# Neural-network predictions for materials that may not exist

When a-ZrO2 covered by largely disordered Cd3Al is calculated with ML-r²SCAN (remark: a learned potential made the glass), the ideal work of separation with unrelaxed surfaces is 1.29 J/m2.

We ran ML-r²SCAN on a-ZrO2 covered by WSn (remark: a learned potential made the glass) and found that its ideal work of separation with unrelaxed surfaces is 0.46 J/m2.

When a-SiO2 covered by AuTl is calculated with ML-r²SCAN (remark: a learned potential made the glass), the ideal work of separation with unrelaxed surfaces is 0.10 J/m2.

We ran ML-r²SCAN on a-Al2O3 covered by crystalline YN, with 7 interfacial O atoms per nm² (remark: a learned potential made the glass) and found that its ideal work of separation with unrelaxed surfaces is 2.98 J/m2.

When a-ZrO2 covered by crystalline AgIr is calculated with ML-r²SCAN (remark: a learned potential made the glass), the ideal work of separation with unrelaxed surfaces is 1.10 J/m2.

When a-SiO2 covered by Nb3Sr is calculated with ML-r²SCAN (remark: a learned potential made the glass), the ideal work of separation with unrelaxed surfaces is 2.32 J/m2.

When a-HfO2 covered by W3Al is calculated with ML-r²SCAN (remark: a learned potential made the glass), the ideal work of separation with unrelaxed surfaces is 2.55 J/m2.

We ran ML-r²SCAN on crystalline IrW on amorphous ZrO2 (remark: a learned potential made the glass) and found that its ideal work of separation with unrelaxed surfaces is 3.13 J/m2.